Output of a DFT surrogate for known or invented materials (not calculations).

Ba2CuAgSb2 [P-6m2, hexagonal] by ML-r2SCAN+rVV10 → predicted band gap with spin-orbit coupling 0.03 eV
TlBa2TbCu2O7 [P4/mmm, tetragonal] by ML-r2SCAN+U (remark: 4f levels left out) → predicted band gap with spin-orbit coupling 0.65 eV